Estimates for ideal, clean interfaces

| formula | theory | remark | work of separation [J/m^2] |
|---|---|---|---|
| cubic K<sub>2</sub>O(111) covered by cubic Co(111) | estimated r²SCAN+rVV10 | this method failed a lab check: work of separation | 0.7 |
| orthorhombic ZrSi<sub>2</sub>(010) covered by tetragonal Nb<sub>5</sub>Si<sub>3</sub>(100) | estimated r²SCAN+rVV10 | - | 4.4 |
| orthorhombic VB(010) covered by orthorhombic Nb<sub>2</sub>C(100) | estimated r²SCAN+rVV10 | - | 4.9 |
| cubic CsH(100) covered by cubic Fe(100) | estimated r²SCAN+rVV10 | this method failed a lab check: work of separation | 0.8 |
| tetragonal BaTiO<sub>3</sub>(100) covered by trigonal BaMg<sub>2</sub>Sb<sub>2</sub>(0001) | estimated r²SCAN+rVV10 | - | 1.4 |
| cubic ScF<sub>3</sub>(110) covered by orthorhombic RuB<sub>2</sub>(110) | estimated r²SCAN+rVV10 | this method failed a lab check: work of separation | 1 |
| R-3m Sb(0001) on P63/mmc Tm(0001) | estimated r²SCAN+rVV10 | - | 1.8 |
| orthorhombic SiSe<sub>2</sub>(010) covered by tetragonal TiAl<sub>3</sub>(112) | estimated r²SCAN+rVV10 | this method failed a lab check: work of separation | 0.6 |
| Pm-3n W(100) on Im-3m Na(110) | estimated r²SCAN+rVV10 | - | 1.7 |
| cubic TbMg(100) covered by tetragonal TaMoN(001) | estimated r²SCAN+rVV10 | - | 2.2 |
| cubic RbCaF<sub>3</sub>(110) covered by cubic VH<sub>2</sub>(111) | estimated r²SCAN+rVV10 | this method failed a lab check: work of separation | 0.7 |
| monoclinic Gd<sub>3</sub>BiO<sub>3</sub>(001) covered by trigonal Sm<sub>2</sub>O<sub>2</sub>S(0001) | estimated r²SCAN+rVV10 | - | 1.1 |
| P-3m1 Ni2In3(0001) on Pm-3m SrHg(100) | estimated r²SCAN+rVV10 | - | 2 |
| Ir(001)/orthorhombic perovskite-type LaScO<sub>3</sub>(010) interface | estimated r²SCAN+rVV10 | this method failed a lab check: a work of adhesion's change between two substrates | 1.6 |
| cubic NdHg(100) covered by tetragonal In(110) | estimated r²SCAN+rVV10 | - | 2.2 |
| orthorhombic RuAs<sub>2</sub>(010) covered by cubic ZrMo<sub>2</sub>(111) | estimated r²SCAN+rVV10 | this method failed a lab check: work of separation | 3.8 |